Values estimated by a neural network for real and hypothetical materials.

According to ML-r²SCAN, Li3RhGa4 (space group Cmmm) has a shear modulus G of 42 GPa.

At the ML-r²SCAN level, Ba2Zn6SbIr5Au4 (space group P-1) shows a shear modulus G of 34 GPa.